Surrogate-model predictions for materials that may not exist (not simulated directly):

rhombohedral Y3Pd2Al7 (space group R-3m, #166) / ML-DFT (r2SCAN) / second-order elastic constant C12 53 GPa
Hf2VCo2 (space group Immm) / ML-DFT (r2SCAN) / second-order elastic constant C12 145 GPa
Ca2NiPd2 (space group Immm) / ML-DFT (r2SCAN) / second-order elastic constant C12 72 GPa
Y3Ir2PtSn3 (space group P-62m) / ML-DFT (r2SCAN) / second-order elastic constant C12 82 GPa